# Machine-learning estimates for real and hypothetical materials

When glassy B33Fe46Nb21 is calculated with ML-r²SCAN (remark: a learned potential made the glass), the mass density (ρ) is 7.38 g/cm^3.

When the (101) surface of KNaThPbS4 [P-1] is calculated with ML-r2SCAN+rVV10, the ionisation energy is 4.74 eV.

We ran ML-r²SCAN on Na3SbSe4 (sodium tetraselenoantimonate) [I-43m, #217] and found that its bulk modulus is 22.1 GPa.

When two-layer Zr2PTe2 is calculated with ML-r2SCAN+rVV10 (remark: this method failed a lab check), the interfacial work of separation is 0.361 J m-2.

When Co2Mn3Y(PO4)6 [P1, #1] is calculated with ML-r2SCAN+U, the hole eff. mass is 6.0 m₀.

We ran ML-HSE06 + spin-orbit coupling on the AlGaSb (Al content 12.5%)/MgS0.125Se0.3125Te0.5625 heterojunction, pseudomorphic on InAs(110) (remark: this method failed a lab check) and found that its conduction band offset of the second layer with respect to the first layer is 0.34 eV.

We ran ML-HSE06 on SnSi2As4(010) [P21/c, #14] (from the bulk band edges) and found that its ionisation energy is 5.03 eV.

When LaScO3 (lanthanum scandium oxide) [Pnma, #62] is calculated with ML-HSEsol, the static dielectric constant κ is 28.5.

We ran ML-r²SCAN on Ho5SiS4 [I4/m, #87] and found that its bare plasma frequency ωpl is 5.01 eV.

We ran ML-r²SCAN on NaMgSb [P4/nmm] and found that its electronic contribution to the dielectric constant from r2SCAN is 7.88.

We ran ML-r²SCAN on WSc2Ru5 [Fmm2, #42] and found that its bulk modulus is 224 GPa.

When LaY3Ti3Co2 [C2/m, #12] is calculated with ML-r²SCAN, the ΔHf is 0.00 eV per atom.

We ran ML-r²SCAN on LiGa4ZnSb3 [P-43m, #215] and found that its predicted energy gap is 0.00 eV.

We ran ML-r²SCAN on Zr2AuBe2 [P4/mbm, #127] and found that its predicted energy gap is 0.00 eV.

When C15H12N6O3Zn [P-1, #2] is calculated with ML-r2SCAN+rVV10, the me* is 7.9 m₀.

We ran ML-r2SCAN+rVV10 with HSE06 band edges on the InSe (0001) (P63/mmc)/NdAlO3 (10-14) interface, fit 2 (remark: 4f levels left out) and found that its valence band offset of the film with respect to the substrate is 2.03 eV.